{"compound": "non-crystalline Ga0.52In0.3Zn0.18O1.41", "method": "ML-r2SCAN+rVV10", "remark": "a learned potential made the glass", "mean coordination of the cations": 4.81}
{"compound": "amorphous Bi39Ta38Zr16Hf7 oxynitride with 39% N", "method": "ML-r2SCAN+rVV10", "remark": "a learned potential made the glass", "mean coordination of the cations": 5.50}
{"compound": "non-crystalline CaO-Li2O-ZnO (molar ratio 44.8:21.2:33.9)", "method": "ML-r2SCAN+rVV10", "remark": "a learned potential made the glass", "mean coordination of the cations": 4.52}
{"compound": "non-crystalline SiO2-Ta2O5 (molar ratio 75:25)", "method": "ML-r2SCAN+rVV10", "remark": "a learned potential made the glass", "mean coordination of the cations": 4.53}
{"compound": "non-crystalline Na2O-doped SiO2 (4.7 mol% Na2O)", "method": "ML-r2SCAN+rVV10", "remark": "a learned potential made the glass", "mean coordination of the cations": 4.10}
{"compound": "non-crystalline Ta2O5-Al2O3-BaO (18.1 mol% Al2O3 and 9.5 mol% BaO, balance Ta2O5)", "method": "ML-r2SCAN+rVV10", "remark": "a learned potential made the glass", "mean coordination of the cations": 5.54}
{"compound": "non-crystalline In2O3-ZnO-Al2O3-Y2O3 (molar ratio 25.4:46.2:20.8:7.7)", "method": "ML-r2SCAN+rVV10", "remark": "a learned potential made the glass", "mean coordination of the cations": 4.91}
{"compound": "non-crystalline SiO2-Nb2O5-Ga2O3 (molar ratio 65.8:29.5:4.7)", "method": "ML-r2SCAN+rVV10", "remark": "a learned potential made the glass", "mean coordination of the cations": 4.55}
{"compound": "non-crystalline La2O3-Al2O3-SiO2-HfO2 (molar ratio 23.6:19.3:31.4:25.7)", "method": "ML-r2SCAN+rVV10", "remark": "a learned potential made the glass", "mean coordination of the cations": 5.54}
{"compound": "non-crystalline Ta2O5-Nb2O5-ZrO2 (molar ratio 56.9:26.6:16.5)", "method": "ML-r2SCAN+rVV10", "remark": "a learned potential made the glass", "mean coordination of the cations": 5.69}
{"compound": "non-crystalline HfO2-SrO-Bi2O3 (molar ratio 72.4:25.5:2)", "method": "ML-r2SCAN+rVV10", "remark": "a learned potential made the glass", "mean coordination of the cations": 6.32}
{"compound": "amorphous Al82N18 oxide", "method": "ML-r2SCAN+rVV10", "remark": "a learned potential made the glass", "mean coordination of the cations": 4.58}
{"compound": "amorphous Sn52Ga29Si19 oxide", "method": "ML-r2SCAN+rVV10", "remark": "a learned potential made the glass", "mean coordination of the cations": 5.15}
{"compound": "amorphous Hf44Zr37Si19 oxide", "method": "ML-r2SCAN+rVV10", "remark": "a learned potential made the glass", "mean coordination of the cations": 5.94}
{"compound": "non-crystalline WO3-In2O3-SnO2-SiO2 (molar ratio 50.6:14.9:28.7:5.7)", "method": "ML-r2SCAN+rVV10", "remark": "a learned potential made the glass", "mean coordination of the cations": 5.35}
{"compound": "non-crystalline Al0.44Zr0.34Ge0.22O1.65N0.09", "method": "ML-r2SCAN+rVV10", "remark": "a learned potential made the glass", "mean coordination of the cations": 5.16}